Machine-learning estimates, not calculations

Task: estimate the ML-estimated HSE06 result for N on O's site next to a vacancy of Hf in monoclinic HfO2 in P21/c (remark: shallow levels aren't counted).
Answer: transition level above valence band (+3/+1) 1.93 eV

Task: estimate the ML-HSE06 result for a H–C defect pair (H_i–C_La) in rhombohedral lanthanum aluminate (remark: shallow levels aren't counted).
Answer: transition level above valence band (-2/-4) 4.49 eV

Q: What does ML-estimated HSE06 give for a Fe–Ca defect pair (Fe_Al–Ca_Al) in sapphire (alumina) (remark: shallow levels aren't counted)?
A: The transition level above valence band (-2/-3) is 7.89 eV.

Q: What does estimated HSE06 give for a silicon divacancy (V_Si–V_Si) in zirconium silicate (ZrSiO4) in I41/amd, No. 141 (remark: shallow levels aren't counted)?
A: The transition level above valence band (-2/-4) is 3.25 eV.

Q: What does estimated HSE06 give for a S–Re defect pair (S_O–Re_Zr) in baddeleyite (zirconia) (remark: shallow levels aren't counted)?
A: The transition level above valence band (0/-1) is 4.53 eV.

Q: What does ML-predicted HSE06 give for In on B's site next to Ti on B's site in h-BN in P63/mmc (remark: shallow levels aren't counted)?
A: The transition level above valence band (0/-1) is 4.26 eV.

Q: What does ML-predicted HSE06 give for a C–Mo defect pair (C_i–Mo_Sc) in cubic scandium oxide in Ia-3, No. 206 (remark: shallow levels aren't counted)?
A: The transition level above valence band (-2/-3) is 5.46 eV.

Task: estimate the ML-predicted HSE06 result for a vacancy–Ti defect pair (V_Ga–Ti_Ga) in zincblende gallium arsenide (remark: shallow levels aren't counted).
Answer: transition level above valence band (-2/-3) 1.33 eV

Task: estimate the surrogate HSE06 result for a Cl–As defect pair (Cl_O–As_O) in hafnon (hafnium silicate) (remark: shallow levels aren't counted).
Answer: transition level above valence band (+4/+3) 1.26 eV

Q: What does ML-predicted HSE06 give for a Li–In defect pair (Li_Ga–In_Ga) in β-gallium oxide in C2/m, No. 12 (remark: shallow levels aren't counted)?
A: The transition level above valence band (0/-1) is 1.36 eV.

Task: estimate the ML-HSE06 result for Ge on Sn's site next to interstitial N in α-SnO in P4/nmm (remark: shallow levels aren't counted).
Answer: transition level above valence band (+1/-1) 0.42 eV

Q: What does surrogate HSE06 give for a Cd–B defect pair (Cd_C–B_C) in 4H-silicon carbide (remark: shallow levels aren't counted)?
A: The transition level above valence band (-1/-2) is 2.07 eV.

Q: What does estimated HSE06 give for a S–Cd defect pair (S_Si–Cd_Si) in silicon-I (remark: shallow levels aren't counted)?
A: The transition level above valence band (+1/0) is 0.18 eV.

Task: estimate the surrogate HSE06 result for a vacancy–La defect pair (V_Zr–La_Zr) in ordered Hf0.5Zr0.5O2 in Pc, No. 7 (atomically ordered alloy) (remark: shallow levels aren't counted).
Answer: transition level above valence band (-3/-5) 2.26 eV

Task: estimate the ML-estimated HSE06 result for a W–La defect pair (W_Ce–La_Ce) in ceria (CeO2) in Fm-3m, No. 225 (remark: shallow levels aren't counted).
Answer: transition level above valence band (0/-1) 3.19 eV

Task: estimate the ML-estimated HSE06 result for a Na–Cl defect pair (Na_i–Cl_N) in wurtzite aluminum nitride in P63mc, No. 186 (remark: shallow levels aren't counted).
Answer: transition level above valence band (+3/+1) 3.87 eV

Task: estimate the ML-estimated HSE06 result for an O–Be defect pair (O_i–Be_Ga) in wurtzite gallium nitride in P63mc, No. 186 (remark: shallow levels aren't counted).
Answer: transition level above valence band (+1/0) 0.61 eV

Task: estimate the surrogate HSE06 result for a Te–Hf defect pair (Te_N–Hf_Si) in β-silicon nitride (remark: shallow levels aren't counted).
Answer: transition level above valence band (+1/0) 3.62 eV

Q: What does ML-HSE06 give for an Y–Ti defect pair (Y_La–Ti_La) in hexagonal lanthanum oxide in P-3m1, No. 164 (remark: shallow levels aren't counted)?
A: The transition level above valence band (0/-1) is 4.43 eV.

Q: What does ML-estimated HSE06 give for interstitial F next to interstitial Ni in Cu2O in Pn-3m (remark: shallow levels aren't counted)?
A: The transition level above valence band (0/-1) is 1.39 eV.

Task: estimate the estimated HSE06 result for a Zn–S defect pair (Zn_Ge–S_O) in tetragonal germanium dioxide (remark: shallow levels aren't counted).
Answer: transition level above valence band (0/-1) 1.83 eV

Q: What does ML-estimated HSE06 give for a Be–Ga defect pair (Be_i–Ga_C) in carbon (C) in Fd-3m, No. 227 (remark: shallow levels aren't counted)?
A: The transition level above valence band (0/-1) is 4.72 eV.

Q: What does ML-predicted HSE06 give for a Mn–Li defect pair (Mn_i–Li_Mo) in 2H-molybdenum disulfide (remark: shallow levels aren't counted)?
A: The transition level above valence band (0/-1) is 0.68 eV.

Q: What does ML-predicted HSE06 give for a C–vacancy defect pair (C_i–V_O) in wurtzite zinc oxide (remark: shallow levels aren't counted)?
A: The transition level above valence band (+1/0) is 1.91 eV.